Surrogate-model predictions

- ScNi₂ (111) on a V (110) substrate: ML-r2SCAN+rVV10 work of separation (WoS) 5.1 J/m²